{"formula": "tetragonal NbVNiB2", "sg": "P4/mmm", "xc": "ML-DFT-r2SCAN", "shear modulus [GPa]": 175}